Learned estimates of DFT results for materials that may not exist (not calculations):

At the ML-r2SCAN+rVV10 level, a-Si0.63N0.21H0.08C0.08 (density 2.339 g/cm³) (remark: a learned potential made the glass) shows an elastic modulus of 132 GPa.

According to ML-r2SCAN+rVV10, non-crystalline tantalum hafnium oxide (Hf/(Ta+Hf) = 0.39) (remark: a learned potential made the glass) has an elastic modulus of 109 GPa.

At the ML-r2SCAN+rVV10 level, a-As26Ga16Te58 (remark: a learned potential made the glass) shows an elastic modulus of 22.3 GPa.

According to ML-r2SCAN+rVV10, a-Hf0.47Al0.22Ba0.19W0.12O1.82 (remark: a learned potential made the glass) has an elastic modulus of 89 GPa.